Machine-learning estimates, not calculations

Within ML-hybrid DFT (HSE06), interstitial Mn next to interstitial O in wurtzite ZnO [P63mc] is found to have a binding energy (positive if they attract) (Mn_i(+2) + O_i(0) → Mn_i–O_i(+2)) of 0.6 eV.
Mg on Si's site next to Y on Si's site in α-quartz SiO2 [P3221] was studied in ML-predicted hybrid DFT (HSE06), where its binding energy (positive if they attract) (between neutral defects) equals 2.99 eV.